| formula | symmetry | functional | result |
|---|---|---|---|
| WSi2N4 monolayer/Td-WTe2 | - | ML-r2SCAN+rVV10 | unrelaxed interfacial cleavage energy 0.3 J/m^2 |
| BeZnNi2O4 | Pnnm | ML-DFT-HSE06 | ε∞ 4.2 |